Rough figures, taken from calculations and perturbed at random.

Question: For interfacial Mg occupying Al or Ga lattice sites in the AlN/GaN(0001) heterostructure (2.85×10¹⁴ atoms/cm²), what is the segregation energy (from the interior of AlN) in approximate r2SCAN meta-GGA? Answer: about -0.32 eV.
For Sc in place of Al or Ga at the interface of Al0.25Ga0.75N on GaN(0001) (2.85×10¹⁴ per cm²), we find the approximate r2SCAN meta-GGA segregation energy (from the interior of GaN) to be 0.03 eV.
For the Bi-on-N substitutional defect at the interface of Al0.25Ga0.75N on (0001)-oriented GaN (2.85×10¹⁴ atoms/cm²), the segregation energy (from the interior of Al0.25Ga0.75N) expected from approximate HSE06 hybrid DFT is about -0.39 eV.
Note that the approximate r2SCAN meta-GGA segregation energy (from the interior of Si) for an interfacial Sb_Ge or Sb_Si defect in the Ge/Si(111) heterostructure (1.95×10¹⁴ atoms/cm²) is 0.0 eV.
For interfacial Sn occupying Ga or In lattice sites in the In0.5Ga0.5P/GaAs(001) heterostructure (1.56×10¹⁴ atoms/cm²), the approximate r2SCAN meta-GGA segregation energy (from the interior of GaAs) is -0.02 eV.
Our approximate r2SCAN meta-GGA estimate of the segregation energy (from the interior of Si) for Mg incorporated on Ge or Si sites at the boundary between the Si0.5Ge0.5 layer and the underlying Si(111) (0.65×10¹⁴ atoms/cm²) (remark: the alloy is an ordered stand-in) is about -0.5 eV.
If you need the segregation energy (from the interior of GaAs) for Mn in place of Al or Ga at the interface of Al0.5Ga0.5As on GaAs(001) (1.56×10¹⁴ per cm²), approximate r2SCAN meta-GGA gives 0.0 eV.
Property: segregation energy (from the interior of GaSb); system: interstitial Cu at the InAs/GaSb(001) interface (1.33×10¹⁴ atoms/cm²); approximate r2SCAN meta-GGA value: -0.1 eV.
Within the approximate r2SCAN meta-GGA approximation, the segregation energy (from the interior of Si) for Te incorporated on Ge or Si sites at the boundary between the Si0.5Ge0.5 layer and the underlying Si(001) (1.69×10¹⁴ atoms/cm²) (remark: the alloy is an ordered stand-in) takes the value 0.01 eV.
If approximate r2SCAN meta-GGA is used for interfacial Cd occupying Al or Ga lattice sites in the Al0.5Ga0.5As/GaAs(001) heterostructure (0.78×10¹⁴ atoms/cm²), the resulting segregation energy (from the interior of Al0.5Ga0.5As) is 0.04 eV.
Method: approximate r2SCAN meta-GGA; property: segregation energy (from the interior of Si0.25Ge0.75); structure: Ge on (001)-oriented Si0.25Ge0.75 with Sn occupying Ge or Si lattice sites at the interface (1.59×10¹⁴ atoms/cm²) (remark: the alloy is an ordered stand-in); value: about 0.03 eV.
With the approximate r2SCAN meta-GGA functional, the segregation energy (from the interior of Si) for the GaP/Si(001) heterojunction with S replacing an interfacial Si atom (1.69×10¹⁴ atoms/cm²) works out to about -0.29 eV.
For the Bi-on-As substitutional defect at the interface of Al0.25Ga0.75As on (001)-oriented GaAs (1.56×10¹⁴ atoms/cm²), the segregation energy (from the interior of GaAs) at the approximate r2SCAN meta-GGA level of theory is about 0.0 eV.
Using approximate r2SCAN meta-GGA, we find that the segregation energy (from the interior of In0.5Al0.5P) for interstitial Cu at the In0.5Al0.5P/In0.5Ga0.5P(001) interface (0.78×10¹⁴ atoms/cm²) is about 0.0 eV.
For F as an interstitial at the interface of Al0.5Ga0.5As on GaAs(001) (1.56×10¹⁴ per cm²), the approximate HSE06 hybrid DFT segregation energy (from the interior of Al0.5Ga0.5As) is -0.03 eV.
Density functional theory with approximate HSE06 hybrid DFT puts the segregation energy (from the interior of Al0.25Ga0.75N) for interfacial Be occupying Al or Ga lattice sites in the Al0.25Ga0.75N/GaN(0001) heterostructure (2.85×10¹⁴ atoms/cm²) at -0.01 eV.
In this work, the segregation energy (from the interior of In0.5Ga0.5P) for interfacial O occupying As or P lattice sites in the In0.5Ga0.5P/GaAs(001) heterostructure (1.56×10¹⁴ atoms/cm²) at the approximate r2SCAN meta-GGA level is 0.00 eV.
